Q: What does ML-r²SCAN+rVV10 with HSE06 band edges give for AuSn(0001) (P63/mmc)/Nd2O3(0001) (P-3m1) (remark: this method failed a lab check; 4f levels left out)?
A: The n-type barrier height is 2.22 eV.

Q: What does ML-HSE06 give for Bi on O's site in MgO2 in Pa-3 (remark: further charges may be stable)?
A: The (0/-1) CTL above the VBM is 3.82 eV.

Task: estimate the ML model of a dielectric-dependent hybrid + SOC result for the β-In0.5Ga1.5O3/β-Al1.25In0.5Ga0.25O3 heterojunction on a (−201) β-Ga2O3 substrate (remark: this method failed a lab check).
Answer: CBO (second layer relative to the first layer) 0.78 eV

Q: What does ML-r²SCAN+rVV10 give for Ir(001) on Ru-ended RuSi(111) (caesium chloride structure) (remark: this method failed a lab check)?
A: The work of separation W_sep is 4.73 J/m².

Q: What does ML-r2SCAN give for ZnAl4Sb4Te in R3m?
A: The r2SCAN-BTE orientationally averaged lattice thermal conductivity at 300 K in the isotopically pure limit is 19.7 W/(m K).

Q: What does ML-r2SCAN give for the (100) surface of Mg2Ag3Al in Cmmm?
A: The E_surf is 0.98 J/m².

Q: What does ML-HSE06 + SOC give for Al0.1875Ga0.8125N/In0.1875Al0.625Ga0.1875N on GaN(0001) (remark: this method failed a lab check)?
A: The VBO (first layer relative to the second layer) is 0.07 eV.

Task: estimate the ML-r2SCAN result for cubic Cr4C3 in Fm-3.
Answer: intrinsic resistivity at 300 K 87 μΩ·cm

Task: estimate the ML-r2SCAN result for LiCu2Sn in Pmmn.
Answer: ωp 6.32 eV

Task: estimate the ML-r2SCAN result for cubic CdPd(CN)6 in Fm-3m.
Answer: hole effective mass mp* 4.0 m_e

Task: estimate the ML-r²SCAN with HSE06 band edges result for tellurium on the zinc site (Te(Zn)) in monoclinic MgZn2Te3 in Cc (remark: further charges may be stable).
Answer: (0/-1) CTL above the VBM 1.51 eV

Task: estimate the ML-r²SCANh result for tetragonal Te2PdO4 in P4/ncc.
Answer: formation energy per atom -0.83 eV/atom

Q: What does ML-r²SCAN+rVV10 give for amorphous Se-Te-P-Sb (29 at.% Te, 15 at.% P and 11 at.% Sb, balance Se) (remark: a learned potential made the glass)?
A: The elastic modulus is 17.6 GPa.

Task: estimate the ML-r2SCAN result for monoclinic RbKTeO3 in P21/m.
Answer: hole effective mass mp* 4.9 m_e

Q: What does ML-r²SCAN+rVV10 give for monoclinic HfSn4Bi3Sb2Se in Pm?
A: The elastic shear modulus is 21.6 GPa.

Task: estimate the ML-r²SCAN+rVV10 result for the (011) surface of RbAgSnTe2 in Pnma.
Answer: E_surf 0.32 J/m²